According to ML-r²SCAN, TiCd8Pb3F32 (space group I-42m) has a hole effective mass mh* of 6 m₀.
According to ML-r²SCAN+rVV10 with HSE06 band edges, AgLaOS(001) [P4/nmm] contacted by TiSb₂(110) [I4/mcm] (remark: this method failed a lab check) has an n-SBH of 1.5 eV.
According to ML-r²SCAN, the (110) surface of Ca12Bi4PN3 (space group Im-3m) (from the bulk band edges) has a VBM depth below vacuum of 2.0 eV.
At the ML-r²SCAN+rVV10 level, Si7Te17Au16 (space group I4/mmm) shows an enthalpy of formation of 0.0 eV/atom.
At the ML-r²SCAN level, FePtB (space group #63) shows a K0 of 229 GPa.
According to ML-r²SCAN+rVV10, the NiAl(110)–rock salt-type ZrN(001) interface (remark: this method failed a lab check) has an interfacial work of separation of 2.4 J/m2.
According to ML-r²SCAN+rVV10 with HSE06 band edges, substitutional carbon on the phosphorus site (CP) in CsLaP₂S₆ (space group #14) (remark: further charges may be stable) has a (-/0) acceptor level above the valence band of 1.2 eV.
According to ML-r²SCAN+rVV10 with HSE06 band edges, ML HfSe₂ supported on VTe₂ (remark: this method failed a lab check) has an n-SBH of 0.3 eV.